A fitted model's guesses:

Y5Pb2Te [I4/mcm] / ML-r2SCAN / transverse acoustic velocity: 2.15 km/s
CaGe2P2 [P-3m1] / ML-r2SCAN+rVV10 / transverse acoustic velocity: 3.22 km/s
LiSr2OsO6 [Fm-3m] / ML-r2SCAN / transverse acoustic velocity: 2.88 km/s
La4Ti3Ag2Pt5Au8 [Cm] / ML-r2SCAN / transverse acoustic velocity: 1.63 km/s
Ir2NbSe6 [C2/m] / ML-r2SCAN+rVV10 / transverse acoustic velocity: 1.76 km/s
Si2PtCu [P4/mmm] / ML-r2SCAN / transverse acoustic velocity: 2.11 km/s
BaHf(PO4)2 [P-3] / ML-r2SCAN / transverse acoustic velocity: 2.72 km/s
Si5TeSe6S6 [I-4] / ML-r2SCAN+rVV10 / transverse acoustic velocity: 1.73 km/s
SeCa2Zn2Si2 [R-3m] / ML-r2SCAN+rVV10 / transverse acoustic velocity: 3.26 km/s
LaPtIr [P-6m2] / ML-r2SCAN / transverse acoustic velocity: 1.63 km/s
Ta6GeBi [Pmma] / ML-r2SCAN / transverse acoustic velocity: 1.69 km/s
Ca4V2Fe4Bi2Pt [I4/mmm] / ML-r2SCAN / transverse acoustic velocity: 2.18 km/s
Pb2RuZn3 [R-3m] / ML-r2SCAN / transverse acoustic velocity: 1.65 km/s
MnRhAsO [P4/nmm] / ML-r2SCAN / transverse acoustic velocity: 2.08 km/s
PbFe3O(AsO4)3 [P2_1/m] / ML-r2SCAN+U / transverse acoustic velocity: 2.85 km/s
Ba2Ca4TiCu2O9 [P4mm] / ML-r2SCAN / transverse acoustic velocity: 3.19 km/s